Q: What does ML-DFT-r2SCAN give for amorphous Si₀.₉₆Sr₀.₀₄O₁.₅₅N₀.₂₇ (remark: a learned potential made the glass)?
A: The ΔE_f is -2.6 eV/atom.

Task: estimate the ML-r2SCAN+D3 result for amorphous As43Ge11Te46 (remark: a learned potential made the glass).
Answer: ΔE_f 0.1 eV/atom

Task: estimate the ML-DFT-r2SCAN result for amorphous Ti₀.₅₅Si₀.₄₅O₁.₆₆N₀.₂₃ (remark: a learned potential made the glass).
Answer: ΔE_f -2.7 eV/atom

Task: estimate the ML-DFT-r2SCAN result for amorphous Ti₀.₇₃Si₀.₂₇O₁.₂₆N₀.₄₉ (remark: a learned potential made the glass).
Answer: ΔE_f -2.3 eV/atom

Task: estimate the ML-DFT-r2SCAN result for amorphous (SiO₂)₀.₅₁(MgO)₀.₄₉ (remark: a learned potential made the glass).
Answer: ΔE_f -2.9 eV/atom

Task: estimate the ML-r2SCAN+D3 result for amorphous Ga₇Ge₅₇Si₁₉S₁₇ (at.%) (remark: a learned potential made the glass).
Answer: ΔE_f -0.2 eV/atom

Task: estimate the ML-r2SCAN+D3 result for amorphous Ge₁₇Sb₃₆Te₄₇ (at.%) (remark: a learned potential made the glass).
Answer: ΔE_f 0.0 eV/atom

Task: estimate the ML-r2SCAN+D3 result for amorphous Ge25Ga67Te8 (remark: a learned potential made the glass).
Answer: ΔE_f -0.3 eV/atom

Q: What does ML-r2SCAN+D3 give for amorphous Sc₂₆As₁₇Sb₃₆Te₂₁ (at.%) (remark: a learned potential made the glass)?
A: The ΔE_f is -0.6 eV/atom.

Q: What does ML-DFT-r2SCAN give for amorphous Mg₀.₆₆Si₀.₃₄O₁.₁₉N₀.₁ (remark: a learned potential made the glass)?
A: The ΔE_f is -2.8 eV/atom.

Task: estimate the ML-DFT-r2SCAN result for amorphous La₀.₈₇Si₀.₁₁Al₀.₀₂O₁.₁₉N₀.₂₄ (remark: a learned potential made the glass).
Answer: ΔE_f -3.0 eV/atom

Q: What does ML-r2SCAN+D3 give for amorphous Ga₇S₉₃ (at.%) (remark: a learned potential made the glass)?
A: The ΔE_f is -0.1 eV/atom.